Surrogate-model predictions

compound & theory & remark & ideal work of separation [J m-2] \\
\hline
film of YPt$_3$ (100) on potassium zinc fluoride (110) & ML-predicted r2SCAN+rVV10 & this method failed a lab check: work of separation & 1.34 \\
bismuth (0001) deposited on lithium aluminate (100) & ML-predicted r2SCAN+rVV10 & this method failed a lab check: a work of adhesion's change between two substrates & 0.26 \\